Estimated by a model fitted to DFT

ML-predicted r²SCAN+rVV10 predicts that the P63/mmc Ti(0001)/Fddd Ag2SO4(001) interface (remark: this method failed a lab check: work of separation) has a work of separation W_sep of 3 J/m2.

ML-predicted r²SCAN+rVV10 predicts that the P63/mmc MgMoN2(0001)/P63mc ZnO(11-20) interface has a work of separation W_sep of 2.3 J/m2.

ML-predicted r²SCAN+rVV10 predicts that the P42/mnm IrO2(101)/P63/mmc Ru(10-10) interface has a work of separation W_sep of 4.2 J/m2.

ML-predicted r²SCAN+rVV10 gives the P6222 NbGe2(10-11)/P4/mmm FePt(100) interface a work of separation W_sep of 3.8 J/m2.

ML-predicted r²SCAN+rVV10 predicts that the Pm-3m Ti3AlC(110)/P63mc PbI2(0001) interface (remark: this method failed a lab check: work of separation) has a work of separation W_sep of 1.4 J/m2.

ML-predicted r²SCAN+rVV10 predicts that the P4/mbm Hf3Si2(100)/P42/mmc PtS(001) interface (remark: this method failed a lab check: work of separation) has a work of separation W_sep of 2.8 J/m2.

ML-predicted r²SCAN+rVV10 predicts that the P-3m1 PtSe2(0001)/P63/mcm Sc5Si3(10-10) interface has a work of separation W_sep of 2 J/m2.

ML-predicted r²SCAN+rVV10 predicts that the Fm-3m Co(110)/P42/mnm CoGa3(001) interface has a work of separation W_sep of 3.7 J/m2.

ML-predicted r²SCAN+rVV10 predicts that the P6/mmm TaB2(0001)/P63/mmc Ta4AlC3(0001) interface has a work of separation W_sep of 6.5 J/m2.

ML-predicted r²SCAN+rVV10 gives the P63/mmc Sr(10-11)/C2/m TaAs2(20-1) interface a work of separation W_sep of 2.2 J/m2.

ML-predicted r²SCAN+rVV10 gives the Pm-3m ScPt3(111)/P42/mnm TiO2(100) interface (remark: this method failed a lab check: work of separation) a work of separation W_sep of 1.1 J/m2.

ML-predicted r²SCAN+rVV10 predicts that the P63/mmc Os(10-11)/P21 Te2O5(100) interface (remark: this method failed a lab check: work of separation) has a work of separation W_sep of 2.5 J/m2.

ML-predicted r²SCAN+rVV10 gives P63/mmc ScTe(10-10) on P6/mmm LaCu2(10-11) a work of separation W_sep of 0.9 J/m2.

ML-predicted r²SCAN+rVV10 predicts that the Pnma Fe3C(010)/I41/a SrMoO4(101) interface (remark: this method failed a lab check: work of separation) has a work of separation W_sep of 0.9 J/m2.

ML-predicted r²SCAN+rVV10 predicts that the Pnma TiB(001)/I4/mmm Pt2Si(112) interface has a work of separation W_sep of 3.7 J/m2.

ML-predicted r²SCAN+rVV10 predicts that a Rh(001)/B-terminated aluminium diboride-type ZrB2(0001) stack (remark: this method has passed no lab check, and failed one on pairs that react) has a work of separation W_sep of 5.8 J/m2.

ML-predicted r²SCAN+rVV10 predicts that the Fd-3m Si(110)/P63/mmc SrAgP(10-10) interface has a work of separation W_sep of 1.2 J/m2.

ML-predicted r²SCAN+rVV10 gives the Im-3m W(110)/Pbam Bi2Al4O9(100) interface (remark: this method failed a lab check: work of separation) a work of separation W_sep of 0.5 J/m2.

ML-predicted r²SCAN+rVV10 predicts that the Cmcm CaTi2O4(001)/I41/amd Sn(100) interface has a work of separation W_sep of 1.4 J/m2.

ML-predicted r²SCAN+rVV10 gives the P6/mmm NdGa2(10-11)/I4/mmm Pt2Si(100) interface a work of separation W_sep of 2.9 J/m2.

ML-predicted r²SCAN+rVV10 predicts that a Ca(001)/TiSi2(001) (C49 type) stack (remark: this method has passed no lab check, and failed one on pairs that react) has a work of separation W_sep of 1.7 J/m2.

ML-predicted r²SCAN+rVV10 predicts that the P42/mnm TiO2(100)/P42/mnm MnF2(100) interface has a work of separation W_sep of 0.9 J/m2.

ML-predicted r²SCAN+rVV10 gives the P6/mmm ThNi2(10-11)/P4/mmm Sr2Nb5O9(001) interface a work of separation W_sep of 1.7 J/m2.

ML-predicted r²SCAN+rVV10 gives the Fm-3m ScSe(100)/Fm-3m Rh2P(111) interface a work of separation W_sep of 2 J/m2.